Estimated by a model fitted to DFT

1. 2H-WSe2 [P63/mmc], one Zr atom in place of a host W atom adjacent to the N-on-Se substitution: surrogate HSE06 (remark: shallow levels aren't counted) E(-2/-3) − E_VBM 1.27 eV
2. zinc-blende SiC, one Zn atom in place of a host Si atom with one Al atom in place of a host Si atom as its nearest neighbour: surrogate HSE06 energy lowering upon pairing, Al_Si(-1) + Zn_Si(-1) → Al_Si–Zn_Si(-2) -0.35 eV
3. α-Al2O3, Cd on Al's site next to interstitial Cu: ML-estimated HSE06 pair binding energy for a Fermi level at the valence band's top -0.12 eV
4. BN [F-43m], substitutional scandium on the boron sublattice next to a chromium atom at an interstitial site: ML-predicted HSE06 (remark: shallow levels aren't counted) position of the +2/+1 level above the VBM 2.3 eV
5. monoclinic HfO2 [P21/c], Cr at an interstitial site next to one Nb atom in place of a host Hf atom: surrogate HSE06 (remark: shallow levels aren't counted) ε(+1/0) referenced to the valence band edge 3.75 eV
6. hexagonal La2O3, complex of a C_O substitution and Nb on the La site: surrogate HSE06 binding energy (Fermi level at the conduction band's bottom) 0.44 eV
7. BAs [F-43m], interstitial Cu atoms carrying total charge 0, zinc-blende: estimated r2SCAN diffusion barrier 1.06 eV
8. zinc-blende GaP, nearest-neighbour pair of an extra Ni atom between lattice sites and a single Ga vacancy: ML-predicted HSE06 pair binding energy for a Fermi level at the conduction band's bottom 0.98 eV
9. 2H-AlN, H_i defect with an interstitial Fe atom as its nearest neighbour: ML-estimated HSE06 binding energy (positive if they attract) (Fe_i(+1) + H_i(+1) → Fe_i–H_i(+2)) -0.27 eV
10. monoclinic Ga2O3, complex of the gallium vacancy and a gallium vacancy: ML-estimated HSE06 (remark: shallow levels aren't counted) transition level above valence band (+2/0) 1.26 eV
11. bulk 2H-WS2, Pd_i, q = +1: surrogate r2SCAN migration barrier 0.76 eV
12. B3 AlAs, Nb on Al's site next to Si on Al's site: ML-predicted HSE06 (remark: shallow levels aren't counted) E(+2/+1) − E_VBM 0.76 eV
13. wurtzite GaN, 1NN complex of the Li_Ga substitutional defect with an extra Co atom between lattice sites: surrogate HSE06 association energy for Li_Ga(0) + Co_i(+2) → Li_Ga–Co_i(+2) 2.86 eV
14. monoclinic ZrO2, interstitially diffusing Sn in the +2 charge state: surrogate r2SCAN migration barrier 2.42 eV
15. diamond cubic Si [Fd-3m], extra Cu atom between lattice sites as a nearest neighbour of an interstitial Ni atom: ML-HSE06 (remark: shallow levels aren't counted) position of the +1/0 level above the VBM 0.97 eV
16. Sc2O3, +4 state of interstitial Ge atoms, bixbyite: estimated r2SCAN migration barrier 2.06 eV